# Neural-network predictions for real and hypothetical materials (not calculations)

amorphous As16Ge6Se78; ML-r2SCAN+D3 (remark: a learned potential made the glass); ΔE$_{form}$: 0.00 eV per atom
a-Ge–As–Se (39 at.% Ge, 20 at.% As and 41 at.% Se); ML-r2SCAN with HSE06's shift (remark: a learned potential made the glass; this method failed a lab check); estimated E$_{g}$ (Tauc): 0.90 eV